* trigonal C8H20BKO4 (P312): ML-r2SCAN+rVV10 shifted to the HSE06 gap refractive index at 589 nm (along c) 1.5